Machine-learning estimates for known or invented materials:

| Formula | Symmetry | Theory | Predicted minimum direct band gap with spin-orbit coupling [eV] |
|---|---|---|---|
| ordered Ba0.5Sr0.5HfP2O8 | C2/m, #12 | ML-r2SCAN | 5.7 |
| Br6K2ScTl | R3, #146 | ML-r2SCAN+rVV10 | 3.2 |
| GaWSbO6 | C2 | ML-r2SCAN | 2.7 |
| K2TeI6 | Fm-3m | ML-r2SCAN+rVV10 | 1.4 |